A machine-learned model estimated all of the following values to approximate the stated functional; they are not calculations or measurements. Some random noise has been added.

ML-HSE06 | a vacancy whose nearest neighbours include one In and two As in germanium | total complex binding energy (summed formation energies of the neutral constituents minus that of the neutral cluster) | 4.1 eV
If you need the pairing energy (isolated neutral defects minus neutral pair, positive if bound) for one N atom in place of a host Si atom paired with the Pt_Si substitutional defect at nearest-neighbour distance in SiGe (F-43m), ML-HSE06 gives 1.3 eV.
The neutral-pair binding energy (positive when the pair is more stable than its separate neutral parts) that ML-HSE06 assigns to a complex of the Na-on-Si substitution and a single Ge vacancy at nearest-neighbour separation in SiGe, ordered as zinc blende (the real alloy is random) is 2.41 eV.
Within ML-HSE06, the defect-pair binding energy for Mg on a host lattice site with the Ag interstitial as its nearest neighbour in Si (remark: all defects neutral) comes to 2.0 eV.
Using ML-HSE06, we find that the attachment energy (one extra neutral interstitial joining a neutral cluster, positive if bound) for the complex formed when a single Pt interstitial joins a vacant site bordered by four C in substitutional positions in germanium is 1.9 eV.
The table lists the ML-HSE06 binding energy (neutral pair relative to its separate neutral parts, positive if bound) for one Pd atom in place of a host Ge atom immediately neighbouring the Ga_Ge substitutional defect in Ge (Fd-3m) as 0.14 eV.
With the ML-HSE06 functional, the sequential binding energy (energy with which the preformed neutral cluster holds one further neutral interstitial) for a single Pt interstitial bound to the TeV complex in Si (Fd-3m) works out to about 3.82 eV.
For substitutional Cd directly beside Cr occupying one Ge site in germanium, the neutral complex binding energy at the ML-HSE06 level of theory is -0.03 eV.
The stepwise interstitial binding energy obtained with ML-HSE06 for the F_i defect attached to a vacancy decorated with two Te on adjacent substitutional sites in germanium (remark: all defects neutral) is 2.0 eV.
The ML-HSE06 result for the incremental binding energy (separate cluster and interstitial minus the combined complex, all neutral) of the complex formed when the N_i defect joins a vacant site bordered by one S in substitutional positions in germanium is 3.4 eV.
Applied to SiGe (F-43m) containing Se at a site normally held by Si and the W interstitial as nearest neighbours, ML-HSE06 gives the pair binding strength (energy by which the neutral pair lies below its separate neutral constituents) as about 0.43 eV.
Property: interstitial trapping energy; system: F at an interstitial site added to the vacancy-dopant cluster As4V in Si (remark: all defects neutral); ML-HSE06 value: 0.3 eV.
Question: For the nearest-neighbour pair of a single Co interstitial and substitutional La on the Si site in SiGe (F-43m), what is the neutral-pair binding energy (positive when the pair is more stable than its separate neutral parts) in ML-HSE06? Answer: 2.23 eV.
The ML-HSE06 result for the defect-pair binding energy (all species neutral, positive for attraction) of interstitial Al paired with a substitutional B atom at nearest-neighbour distance in Si (Fd-3m) is 1.4 eV.
We report the ML-HSE06 defect binding energy (pair and separate parts all uncharged, positive means bound) for Se occupying one Ge site paired with a single Mn atom replacing Ge at nearest-neighbour distance in germanium as 1.8 eV.
What does ML-HSE06 give for the pair binding energy (neutral charge states, negative if unbound) of a single Cd atom replacing Ge and one Au atom in place of a host Si atom side by side in SiGe, ordered as zinc blende (the real alloy is random)? about 1.0 eV.
The entry for the nearest-neighbour pair of substitutional vanadium and substitutional Y in Ge records the ML-HSE06 pair binding energy (energy of the isolated neutral defects minus that of the neutral pair) as about 2.5 eV.
